Estimated by a model fitted to DFT

| crystal | functional | ideal work of separation [J/m2] |
|---|---|---|
| orthorhombic scandium monosilicide (010) covered by cubic ruthenium aluminide (100) | ML-predicted r2SCAN+rVV10 | 4.37 |